amorphous Si60Ca40 oxynitride with 43% N
functional: ML-r²SCAN+rVV10
remark: a learned potential made the glass
Young's modulus: 108 GPa

amorphous Zn$_{46.5}$Hf$_{5.7}$O$_{27.2}$N$_{20.5}$
functional: ML-r²SCAN+rVV10
remark: a learned potential made the glass
Young's modulus: 101 GPa

amorphous Al-Si-P-O (cation ratio Al:Si:P = 57:40:3)
functional: ML-r²SCAN+rVV10
remark: a learned potential made the glass
Young's modulus: 100 GPa

amorphous arsenic-antimony-tellurium (19 at.% As, 45 at.% Sb and 36 at.% Te)
functional: ML-r²SCAN+rVV10
remark: a learned potential made the glass
Young's modulus: 25.0 GPa